Surrogate-model predictions for known or invented materials:

AcBe30CsMo2S34 (space group R-3m); ML-r2SCAN+rVV10 and r2SCAN; mean longitudinal polar phonon 49.9 meV
Ba4Ga (space group I4/mmm); ML-DFT (r2SCAN); states at Fermi level 0.68 per eV per atom
Si7H4Cl4FAlO (space group P21/m); ML-r2SCAN+rVV10; hole density of states mass 3.06 m_e
CCu12Sn13Ti3Y9 (space group Immm); ML-DFT (r2SCAN); interband ε2 (0.75 eV) 28.2